Estimated by a model fitted to DFT

Crystal; Space group; Case; Theory; Remark; Result
bixbyite Y2O3; -; Cd atom occupying an Y site next to a Ti atom occupying an Y site; ML-HSE06; shallow levels aren't counted; thermodynamic charge transition level (+2/+1) from the valence band 0.58 eV
monoclinic ZrO2; -; interstitial Be beside substitutional Be on the Zr sublattice; estimated HSE06; shallow levels aren't counted; energy of the 0/-2 transition above the valence band top 4.86 eV
zinc-blende ZnTe; -; Ga_Zn substitution paired with a vacant Zn site; surrogate HSE06; shallow levels aren't counted; transition level above valence band (+1/0) 0.07 eV
zinc-blende GaP; F-43m; Ta at a Ga site next to interstitial Be; surrogate HSE06; shallow levels aren't counted; location of ε(0/-1) above the valence band edge 2.13 eV